Rough figures, taken from calculations and perturbed at random

{"formula": "monoclinic ZrO2", "case": "Al substituting for Zr", "xc": "approximate HSE06", "remark": "the host may rearrange around Al_Zr(+1)", "+1/0 ionization level above the VBM [eV]": 0.72}
{"formula": "α-Al2O3", "case": "lanthanum replacing an aluminum atom", "xc": "approximate HSE06", "transition level above valence band (+2/+1) [eV]": -0.05}
{"formula": "Hf0.5Zr0.5O2 in hafnia's polar orthorhombic form, with Hf and Zr in alternate (001) planes", "case": "La on Hf's site next to Mg on Hf's site", "xc": "approximate HSE06", "transition level above valence band (-1/-3) [eV]": 1.65}
{"formula": "wurtzite AlN", "case": "nearest-neighbor pair of substitutional Ge on the Al sublattice and a Ga_Al substitution", "xc": "approximate HSE06", "transition level above valence band (+1/-1) [eV]": 5.42}
{"formula": "InGaZnO4", "sg": "P2/m", "case": "F in place of one O atom paired with substitutional N on the O sublattice, an ordered alloy", "xc": "approximate HSE06", "ε(+3/+1) above the valence band maximum [eV]": 0.51}
{"formula": "monoclinic HfO2", "case": "In on Hf's site next to interstitial H", "xc": "approximate HSE06", "+1/0 ionization level above the VBM [eV]": 0.31}
{"formula": "C-type Sc2O3", "case": "nearest-neighbor pair of Zr substituting for Sc and a N_O substitution", "xc": "approximate HSE06", "E(0/-2) − E_VBM [eV]": 5.29}
{"formula": "bixbyite In2O3", "sg": "Ia-3", "case": "Si substituting for In paired with a vacant In site", "xc": "approximate HSE06", "remark": "the host may rearrange around Si_In–v_In(+2); the host may rearrange around Si_In–v_In(+1)", "(+2/+1) level measured from the valence band maximum [eV]": 0.98}